Estimated by a model fitted to DFT

At the ML-predicted r2SCAN+rVV10 level, the V3B2(201)/CsAu(110) interface (remark: this method failed a lab check: work of separation) shows a work of interfacial separation of 1.4 J/m2. According to ML-predicted r2SCAN+rVV10, the Cu2ZnSiS4(010)/AgYTe2(100) interface has a work of interfacial separation of 0.3 J/m2. According to ML-predicted r2SCAN+rVV10, the PdTe2(0001)/WSi2(110) interface has a work of interfacial separation of 1.5 J/m2. According to ML-predicted r2SCAN+rVV10, the YRh2(110)/B6P(10-11) interface (remark: this method failed a lab check: work of separation) has a work of interfacial separation of 4.5 J/m2. According to ML-predicted r2SCAN+rVV10, the FePt(001)/TaB2(10-12) interface has a work of interfacial separation of 4.4 J/m2. At the ML-predicted r2SCAN+rVV10 level, I-42d CuAlSe2(110) on I4/mmm BaO2(001) shows a work of interfacial separation of 0.8 J/m2. According to ML-predicted r2SCAN+rVV10, P6/mmm NbB2(0001) on R-3m AgScO2(11-20) (remark: this method failed a lab check: work of separation) has a work of interfacial separation of 3 J/m2. At the ML-predicted r2SCAN+rVV10 level, the Mg(0001)/Ta2N(0001) interface shows a work of interfacial separation of 3.2 J/m2. According to ML-predicted r2SCAN+rVV10, the Sn(110)/AcH2(111) interface has a work of interfacial separation of 1.3 J/m2. According to ML-predicted r2SCAN+rVV10, the Fe2B(211)/BaAg2(011) interface has a work of interfacial separation of 1.7 J/m2. According to ML-predicted r2SCAN+rVV10, the CrO2(110)/CuCrO2(01-12) interface (remark: this method failed a lab check: work of separation) has a work of interfacial separation of 1.3 J/m2. According to ML-predicted r2SCAN+rVV10, the ZnF2(100)/CdTe(111)A interface has a work of interfacial separation of 0.4 J/m2. According to ML-predicted r2SCAN+rVV10, the YCo5(10-10)/TiIr3(100) interface has a work of interfacial separation of 5.1 J/m2. According to ML-predicted r2SCAN+rVV10, the BaSe(100)/AgInO2(01-12) interface has a work of interfacial separation of 0.8 J/m2. At the ML-predicted r2SCAN+rVV10 level, the ZnCl2(010)/BiOBr(001) interface shows a work of interfacial separation of 0.2 J/m2. At the ML-predicted r2SCAN+rVV10 level, P-3m1 Ti2O(0001) on R32 Ni3Se2(10-11) shows a work of interfacial separation of 3.5 J/m2.